Machine-learning estimates, not calculations

At the estimated r²SCAN+rVV10 level, the Al3Sc(111)–Li2O(110) interface (remark: this method failed a lab check: a work of adhesion's change between two substrates) shows a work of separation of 1.33 J/m².
At the estimated r²SCAN+rVV10 level, GaAs(100) (F-43m) on a Si(110) (Fd-3m) substrate shows a work of separation of 2.37 J/m².
At the estimated r²SCAN+rVV10 level, Pm-3n Nb3Au(100) on P42/nmc ZrO2(001) (remark: this method failed a lab check: work of separation) shows a work of separation of 2.4 J/m².
At the estimated r²SCAN+rVV10 level, MnPt(101) (P4/mmm) on a CaAl4O7(100) (C2/c) substrate (remark: this method failed a lab check: work of separation) shows a work of separation of 0.92 J/m².
According to estimated r²SCAN+rVV10, SrTl(110) (Pm-3m) on a Ti3AlC(100) (Pm-3m) substrate has a work of separation of 1.78 J/m².
At the estimated r²SCAN+rVV10 level, Fd-3m TiW(110) [bcc (110)] on P-4m2 InGaP2(112) [zincblende (110)] (remark: this method failed a lab check: work of separation) shows a work of separation of 3.01 J/m².
According to estimated r²SCAN+rVV10, Cu(111) (Fm-3m) on a Pd(100) (Fm-3m) substrate has a work of separation of 3.69 J/m².
At the estimated r²SCAN+rVV10 level, Tl(10-10) (P63/mmc) on a GaAs(100) (F-43m) substrate (remark: this method failed a lab check: work of separation) shows a work of separation of 0.81 J/m².
According to estimated r²SCAN+rVV10, Ti3AlN(110) (Pm-3m) on a Pt2Si(101) (I4/mmm) substrate has a work of separation of 4.18 J/m².
According to estimated r²SCAN+rVV10, YCu5(0001) (P6/mmm) on a LuPd(111) (Pm-3m) substrate has a work of separation of 3.38 J/m².
At the estimated r²SCAN+rVV10 level, SrRuO3(010) (Pnma) on a Re(10-11) (P63/mmc) substrate shows a work of separation of 4.36 J/m².
According to estimated r²SCAN+rVV10, NbGe2(0001) (P6222) on a Cs2O(0001) (R-3m) substrate (remark: this method failed a lab check: work of separation) has a work of separation of 0.48 J/m².
According to estimated r²SCAN+rVV10, CuGaSe2(103) (I-42d) on a BeTe(110) (F-43m) substrate has a work of separation of 0.36 J/m².
At the estimated r²SCAN+rVV10 level, Ba3SnO(100) (Pm-3m) on a BaTiO3(010) (Amm2) substrate (remark: this method failed a lab check: work of separation) shows a work of separation of 1.24 J/m².
According to estimated r²SCAN+rVV10, the Zr(0001)–TaN-terminated Ta2N(−12−11) interface (remark: this method has passed no lab check, and failed one on pairs that react) has a work of separation of 4.41 J/m².
According to estimated r²SCAN+rVV10, AlF3(01-12) (R-3c) on a Ba2ZrS4(001) (I4/mmm) substrate has a work of separation of 0.76 J/m².
According to estimated r²SCAN+rVV10, HfO2(001) (P42/nmc) on a SbI3(10-11) (R-3) substrate has a work of separation of 0.51 J/m².
At the estimated r²SCAN+rVV10 level, ZnS(111)A (F-43m) on a CaCd2P2(0001) (P-3m1) substrate shows a work of separation of 0.51 J/m².
According to estimated r²SCAN+rVV10, Cd(0001) (P63/mmc) on a BaMg2Bi2(0001) (P-3m1) substrate (remark: this method failed a lab check: work of separation) has a work of separation of 0.79 J/m².
According to estimated r²SCAN+rVV10, Fm-3m Au(111) on R-3m GeSb2Te4(0001) (remark: this method failed a lab check: work of separation) has a work of separation of 0.73 J/m².
According to estimated r²SCAN+rVV10, TiNiSn(100) (F-43m) on a LaCuO2(01-12) (R-3m) substrate has a work of separation of 1.42 J/m².
According to estimated r²SCAN+rVV10, RbAlF4(100) (P4/mbm) on a BaZnOS(110) (Cmcm) substrate has a work of separation of 0.59 J/m².
At the estimated r²SCAN+rVV10 level, Pd3Sn(111) (Pm-3m) on a HfO2(111) (Fm-3m) substrate (remark: this method failed a lab check: work of separation) shows a work of separation of 0.72 J/m².
According to estimated r²SCAN+rVV10, Mo(100) (Im-3m) on a PbSe(100) (Fm-3m) substrate (remark: this method failed a lab check: work of separation) has a work of separation of 2.62 J/m².